README: all listed values are machine-learned estimates of what the stated method would give and should not be cited as calculations or measurements. Some random noise has been added.

The estimated r2SCAN+rVV10 functional places the relaxed film-substrate work of separation for a layer of Cu(001) on a substrate of TiSi-ended Mn5Si3-type Ti5Si3(10-11) with B at a coverage of 3/4 ML sandwiched between them (remark: this method has passed no lab check, and failed one on pairs that react) at about 3.2 J/m2.
The short answer is that the estimated r2SCAN work of separation for the Au(001)/rock salt-type NaCl(001) junction incorporating 9.0 C atoms per square nanometre (remark: not checked against measurements) is 0.17 J/m².
[estimated r2SCAN+rVV10] The separation energy per unit area (after relaxation, impurity kept on the side that minimizes the energy) for an overlayer of Pt(001) on monoclinic tungsten trioxide-type WO3(010) with 1.3e15 atoms/cm² of Ti at the buried interface (remark: this method failed a lab check: a work of adhesion's change between two substrates) is about 3.7 J/m².
This section concerns a layer of Ag(111) on a substrate of IrO2(100) (rutile structure) with N at a dose of 1.4e15 cm^-2 sandwiched between them (remark: this method has passed no lab check, and failed one on pairs that react), whose work of separation in estimated r2SCAN+rVV10 is 0.69 J/m².
The estimated r2SCAN+rVV10 number for the relaxed interfacial work of separation of the Os(0001)/BeO(11-20) (wurtzite structure) stack with O impurities at 9.9e14 cm⁻² between the layers (remark: this method failed a lab check: a work of adhesion's change between two substrates) is about 0.57 J/m².
